Output of a DFT surrogate for materials that may not exist (not first-principles results):

* Hf2AlBeMgAs5 (P1): ML-HSE06 hybrid DFT estimated energy gap 0.22 eV
* BaSr6Ag5As3Se5 (P21): ML-r2SCAN+rVV10 bulk elastic modulus 50.6 GPa
* zirconia with a crystalline CoAlN2 overlayer: ML-r2SCAN meta-GGA (remark: a learned potential made the glass; this method failed a lab check) eWF 3.98 eV
* zinc oxide (0001)/CaAg interface: ML-r2SCAN with HSE06 band edges (remark: this method failed a lab check) ΦBn -0.28 eV
* TbYNi2Ge4 (Cm): ML-r2SCAN meta-GGA (remark: 4f levels left out) estimated energy gap 0.00 eV
* MgBe2TeO6 (Cm), Al dopant on a Be site, defect formation energy minimized over growth conditions: ML-r2SCAN with HSE06 band edges (remark: further charges may be stable) formation energy (EF = Eg/2) 0.42 eV
* K4La4YbAg18Te16 (I4/mmm): ML-r2SCAN+rVV10 E_f -0.75 eV/atom
* (La2O3)0.531(Al2O3)0.239(TiO2)0.23 glass: ML-r2SCAN with HSE06's shift (remark: a learned potential made the glass; this method failed a lab check) estimated Tauc optical gap 4.82 eV
* interface between ruthenium aluminide (110) and yttrium disilicate (111) (thortveitite structure): ML-r2SCAN+rVV10 with HSE06 band edges ΦBn 2.41 eV
* (10-12) PdYB4 surface (P6/mmm): ML-r2SCAN meta-GGA WF 3.97 eV
* amorphous Al42Te50S8: ML-r2SCAN+rVV10 (remark: a learned potential made the glass) Young's modulus E 33.3 GPa
* Bi3Sb2Te5Pt6Se12 (R3m), (0001) surface: ML-r2SCAN+rVV10 surface energy γ 0.21 J m⁻²